# A fitted model's guesses (not calculations)

Li<sub>2</sub>FeCrO<sub>4</sub> [I-4m2]; ML-HSE06; predicted energy gap: 2.94 eV
YNbPd<sub>2</sub>Se<sub>5</sub> [P-1]; ML-r2SCAN+rVV10; shear modulus of elasticity: 22.7 GPa
HfCuRhGa [F-43m]; ML-r2SCAN; predicted energy gap: 0.00 eV
1L-Sb<sub>2</sub>Te<sub>3</sub>/Td-WTe<sub>2</sub>; ML-r2SCAN+rVV10; unrelaxed separation energy per unit area: 0.26 J m⁻²
Zr<sub>4</sub>TiCu [P4/mmm]; ML-r2SCAN; bulk modulus B<sub>0</sub>: 100 GPa
V<sub>7</sub>CrSe<sub>12</sub> [Fmm2], vacancy-mediated selenium self-diffusion, path: the easiest; ML-r2SCAN on a learned potential's paths; diffusion barrier: 1.43 eV
F-43m InP(111)B on P-3m1 MgI2(0001); ML-r2SCAN+rVV10 with HSE06 band edges; VBO (InP relative to MgI<sub>2</sub>): 2.31 eV
HfTh<sub>3</sub>TiC<sub>5</sub> (11-21) surface [P-62m]; ML-r2SCAN; surface formation energy: 1.36 J m⁻²
SiGe(110) [F-43m] on a LuRh<sub>2</sub>(110) [Fd-3m] substrate; ML-r2SCAN+rVV10 (remark: this method failed a lab check); interface separation energy: 3.56 J m⁻²
Cs<sub>3</sub>Y<sub>2</sub>ScSe<sub>6</sub> (021) surface [C2/m]; ML-r2SCAN+rVV10; surface formation energy: 0.49 J m⁻²
MgN<sub>2</sub> [P2<sub>1</sub>/c]; ML-DD-RSH-CAM with spin-orbit coupling; predicted energy gap: 3.60 eV
C<sub>16</sub>H<sub>18</sub>OS [P-1]; ML-HSE06; predicted energy gap: 3.88 eV
SrLa<sub>2</sub>Bi<sub>3</sub> [P-3m1]; ML-r2SCAN, quasi-harmonic to first order; r²SCAN orientation-averaged coefficient of linear thermal expansion at 300 K: 12.3 10⁻⁶/K
BaGe2O3S2 [P21/c]; ML-r2SCAN; shear modulus of elasticity: 19.9 GPa
amorphous La57Nb43 oxide; ML-r2SCAN+rVV10 (remark: a learned potential made the glass); volumetric mass density: 5.64 g/cm³
Tc2NiFe16 [Immm], Fe and Ni on each other's sites, charge: 0; ML-r2SCAN; energy cost of swapping two nearby atoms: -0.18 eV
a-Ge<sub>0.1</sub>As<sub>0.37</sub>Te<sub>0.05</sub>Se<sub>0.48</sub>; ML-r2SCAN+rVV10 (remark: a learned potential made the glass); Young's modulus: 16.5 GPa
AgZn<sub>2</sub>Al (013) surface [Pmmm]; ML-r2SCAN; workfunction: 4.35 eV
SrMg<sub>2</sub>As<sub>2</sub>(0001) [P-3m1]/InScO<sub>3</sub>(10-12) [P6<sub>3</sub>/mmc] interface; ML-r2SCAN+rVV10 with HSE06 band edges; VBO (SrMg<sub>2</sub>As<sub>2</sub> relative to InScO<sub>3</sub>): 3.08 eV
Hf<sub>3</sub>Ge<sub>2</sub>(100) [P4/mbm] on a TiC(100) [Fm-3m] substrate; ML-r2SCAN+rVV10 (remark: this method failed a lab check); interface separation energy: 2.91 J m⁻²
Sc3Rh2Si3 [Cmcm], neutral Si vacancy, Si-rich; ML-r2SCAN; defect formation energy: 2.98 eV
Cd<sub>2</sub>Te(P<sub>2</sub>O<sub>7</sub>)<sub>2</sub> [C2/c]; ML-DD-RSH-CAM with spin-orbit coupling; predicted energy gap: 6.88 eV
calcium chloride hydroxide (Ca(OH)Cl) [P6<sub>3</sub>mc], at 300 K; ML-r2SCAN; phonon thermal conductivity of the isotopically pure crystal: 4.2 W/m·K
FeCo(110) [Pm-3m]/MnTe(0001) [P6<sub>3</sub>/mmc]; ML-r2SCAN+rVV10 with HSE06 band edges (remark: this method failed a lab check); barrier height Φ<sub>Bn</sub>: 0.99 eV
Fe<sub>2</sub>GeSe<sub>4</sub> [Pnma]; ML-r2SCAN (remark: without LO-TO splitting); top zone-centre optical mode: 281 cm-1
Bi in Ti at 650 K; ML-r2SCAN; GB segregation free energy: -0.38 eV
P63/mmc K3Bi(0001) on Pmn21 Ag3AsS4(110); ML-r2SCAN+rVV10 with HSE06 band edges; VBO (K<sub>3</sub>Bi relative to Ag<sub>3</sub>AsS<sub>4</sub>): 1.35 eV
1L-WSSe (Se side down)/graphite; ML-r2SCAN+rVV10; unrelaxed separation energy per unit area: 0.33 J m⁻²
Ac<sub>2</sub>ZnMoO<sub>6</sub> [C2/m], at 300 K; ML-r2SCAN; phonon thermal conductivity of the isotopically pure crystal: 2.62 W/m·K
calcium magnesium pyrophosphate (CaMgP<sub>2</sub>O<sub>7</sub>) [P-1], substitutional aluminum impurity at the magnesium site; ML-r2SCAN with HSE06 band edges (remark: further charges may be stable); acceptor level (0/-) above E<sub>v</sub>: 6.23 eV
Sc<sub>3</sub>Al<sub>13</sub>CuSiGeN<sub>19</sub> [Cm]; ML-r2SCAN; ε<sub>s</sub>: 10.7
Mn5Co6Ga [Cmmm]; ML-r2SCAN; formation enthalpy: -0.14 eV per atom